Estimated by a model fitted to DFT

Q: What does ML-predicted HSE06 give for the (Kᵢ–Nb_{Mg}) defect complex in MgO (magnesium oxide) (#225) (remark: shallow levels aren't counted)?
A: The charge-state transition level (2+/+) referenced to the VBM is 4.91 eV.